Learned estimates of DFT results for known or invented materials (not calculations).

- Ce7NbCN7 in Fm-3m: ML-r2SCAN electrical resistivity at 300 K 61 micro-ohm cm
- HfW2O6 in P4/mmm: ML-PBEsol electrical resistivity at 300 K 23 micro-ohm cm
- TiCr2B6 in #65: ML-r2SCAN electrical resistivity at 300 K 20 micro-ohm cm
- ZrNbMoS5 in #143: ML-PBEsol electrical resistivity at 300 K 119 micro-ohm cm
- Zr3Ir2Si3 in #63: ML-r2SCAN electrical resistivity at 300 K 56 micro-ohm cm
- Sc6Ru5Pd in #71: ML-r2SCAN electrical resistivity at 300 K 6 micro-ohm cm
- BaSrGa6Ni9Ge4 in R3m: ML-r2SCAN electrical resistivity at 300 K 27 micro-ohm cm
- Sr3Al2Sn2 in #71: ML-PBEsol+SOC electrical resistivity at 300 K 66 micro-ohm cm
- YHfAs2 in #166: ML-r2SCAN electrical resistivity at 300 K 23 micro-ohm cm
- Ba3Zr2Zn5Ga4Cu3 in P-1: ML-r2SCAN electrical resistivity at 300 K 94 micro-ohm cm
- Ca6InGe3P2 in #8: ML-r2SCAN electrical resistivity at 300 K 92 micro-ohm cm
- Pt2PdAl in #123: ML-r2SCAN electrical resistivity at 300 K 17 micro-ohm cm
- Pt2N in #123: ML-PBEsol electrical resistivity at 300 K 18 micro-ohm cm
- Li2ScGa in F-43m: ML-PBEsol electrical resistivity at 300 K 53 micro-ohm cm
- Sm3Hf2Te4P in Fm-3m: ML-PBEsol electrical resistivity at 300 K 61 micro-ohm cm
- Rh4Zn5Ge in #12: ML-r2SCAN electrical resistivity at 300 K 12 micro-ohm cm